Machine-learning estimates, not calculations

Fd-3m NdPt₂(110)/P2₁3 OsSi(110) interface by ML-r2SCAN+rVV10 (remark: this method failed a lab check: work of separation) -> work of separation (WoS) 3.58 J/m^2
P4/mbm Nb₃B₂(100)/Pmc2₁ AlGaN₂(010) [wurtzite (10-10)] interface by ML-r2SCAN+rVV10 (remark: this method failed a lab check: work of separation) -> work of separation (WoS) 2.85 J/m^2